According to ML-DFT-r2SCAN, a neutral N vacancy in Ta4N5 (space group I4/m) (N-rich) has an E_form of 2.82 eV. According to ML-r2SCAN+rVV10, a neutral Na vacancy in Na2SiTeSe2 (space group Imm2, orthorhombic) (Na-rich) has an E_form of 2.79 eV. At the ML-r2SCAN+rVV10 level, a neutral Ca vacancy in ordered CaSe0.25S0.75 (space group Pm-3m, cubic) (Ca-rich) shows an E_form of 7.55 eV. According to ML-DFT-r2SCAN, a neutral Te vacancy in CaCs2Te2 (space group Ibam, orthorhombic) (Te-rich) has an E_form of 4.23 eV. According to ML-DFT-r2SCAN, a neutral Ca vacancy in CaMg3N (space group Pm-3m, cubic) (Ca-rich) has an E_form of 1.74 eV. According to ML-DFT-r2SCAN, a neutral Pd vacancy in NbPdGa (space group P-62m) (Pd-rich) has an E_form of 2.13 eV. According to ML-DFT-r2SCAN, a neutral Se vacancy in K6Co2Ir3RhSe12 (space group P1) (Se-rich) has an E_form of 2.10 eV. At the ML-DFT-r2SCAN level, a neutral Co vacancy in ScCo2B6 (space group Immm) (Co-rich) shows an E_form of 2.11 eV. At the ML-DFT-r2SCAN level, a neutral Pd vacancy in WPd8Se16S2 (space group P-6m2, hexagonal) (Pd-rich) shows an E_form of 1.71 eV. At the ML-DFT-r2SCAN level, a neutral Pd vacancy in Al4Cu2Pd (space group I4/mmm, tetragonal) (Pd-rich) shows an E_form of 2.70 eV. At the ML-r2SCAN+rVV10 level, a neutral Ta vacancy in Ta3Rb2Br9 (space group C2/m, monoclinic) (Ta-rich) shows an E_form of 2.67 eV. According to ML-DFT-r2SCAN, a neutral Si vacancy in Cs3Si4Sn (space group Ama2, orthorhombic) (Si-rich) has an E_form of 0.76 eV. At the ML-DFT-r2SCAN level, a neutral Ge vacancy in ZrTbGe (space group I4/mmm, tetragonal) (Ge-rich) shows an E_form of 3.69 eV. According to ML-r2SCAN+rVV10, a neutral S vacancy in Ga2TeS4 (space group I4/m, tetragonal) (S-rich) has an E_form of 2.30 eV. At the ML-DFT-r2SCAN level, a neutral In vacancy in InHf2B3 (space group P-3m1, trigonal) (In-rich) shows an E_form of 0.92 eV. At the ML-DFT-r2SCAN level, a neutral Sr vacancy in SrAgLi2 (space group F-43m, cubic) (Sr-rich) shows an E_form of 1.16 eV. According to ML-r2SCAN+rVV10, a neutral O vacancy in ZrO3 (space group Cmcm, orthorhombic) (O-rich) has an E_form of 0.50 eV. At the ML-DFT-r2SCAN level, a neutral S vacancy in Ag2SrGeSe2S2 (space group C2, monoclinic) (S-rich) shows an E_form of 1.72 eV. At the ML-DFT-HSE06 level, a neutral Te vacancy in Bi5RbTe8 (space group C2/m, monoclinic) (Te-rich) shows an E_form of 1.53 eV. According to ML-DFT-r2SCAN, a neutral Ru vacancy in ORu3 (space group Pm-3m, cubic) (Ru-rich) has an E_form of 0.59 eV. According to ML-DFT-r2SCAN, a neutral B vacancy in Dy2ScFe2B12Ir (space group I4/mmm, tetragonal) (B-rich) has an E_form of 1.37 eV. At the ML-r2SCANh level, a neutral O vacancy in La2Sr3Rb3Se2O16 (space group P-1, triclinic) (O-rich) shows an E_form of -0.21 eV. At the ML-DFT-r2SCAN level, a neutral P vacancy in Ti5P3O (space group P6_3/mcm, hexagonal) (P-rich) shows an E_form of 3.20 eV. At the ML-DFT-r2SCAN level, a neutral Ag vacancy in AgSn2Rh6 (space group Immm, orthorhombic) (Ag-rich) shows an E_form of 0.89 eV. At the ML-DFT-r2SCAN level, a neutral Li vacancy in VTa13Li2O36 (space group Aea2, orthorhombic) (Li-rich) shows an E_form of 5.06 eV. At the ML-DFT-r2SCAN level, a neutral Al vacancy in AlCu5O4 (space group P-1, triclinic) (Al-rich) shows an E_form of 7.60 eV. According to ML-r2SCAN+D4, a neutral N vacancy in Ca2AsN3 (space group Cmce, orthorhombic) (N-rich) has an E_form of 1.67 eV. At the ML-DFT-r2SCAN level, a neutral O vacancy in TaHoO3 (space group Ima2, orthorhombic) (O-rich) shows an E_form of 6.23 eV. According to ML-DFT-r2SCAN, a neutral O vacancy in Nd4Mn3Ni2GeO14 (space group P1) (O-rich) has an E_form of 4.06 eV. According to ML-r2SCAN+rVV10, a neutral K vacancy in PbKPSe4 (space group P2_1/m, monoclinic) (K-rich) has an E_form of 3.77 eV. At the ML-DFT-r2SCAN level, a neutral O vacancy in BiCu2O3 (space group I4/mmm) (O-rich) shows an E_form of 2.46 eV. According to ML-DFT-r2SCAN, a neutral Ga vacancy in Ga2Rh (space group Fm-3m, cubic) (Ga-rich) has an E_form of 1.47 eV.